# Learned estimates of DFT results for materials that may not exist

crystal, symmetry, case, functional, result
SrMgCu(PO4)2, P-1, -, ML-r2SCAN+U and HSE06, highest polar longitudinal frequency 1200 cm-1
Lu3Cu2Al7, Cmmm, -, ML-r²SCAN, permittivity at 633 nm (ε1) -0.9
KCl (100) (Fm-3m) covered by Sr2Nb5O9 (001) (P4/mmm), -, -, ML-r2SCAN+rVV10, shortest distance across 2.80 Å
K2AgTaS4, Fddd, -, ML-r2SCAN with spin–orbit coupling, valence spin splitting 0.00 meV
Ca2CoAsPt, P6mm, -, ML-r²SCAN, permittivity at 633 nm (ε1) 4.5
LiTiWO4, C2/c, at 300 K, ML-r2SCAN+U, lattice thermal conductivity 9.6 W/(m K)
Si8MoPd4Pt6Rh2, R-3m, -, ML-r²SCAN, elastic constant (C13) 151 GPa
octalithium silicate (Li8SiO6), P63cm, at a temperature of 300 K, ML-r²SCAN, isochoric heat capacity 3.13 MJ/(m³ K)